Surrogate-model predictions

Ir (111)/Ti-ended Ti2GaC (0001) interface by ML-r2SCAN+rVV10 (remark: this method has passed no lab check, and failed one on pairs that react) => work of separation 6.2 J/m²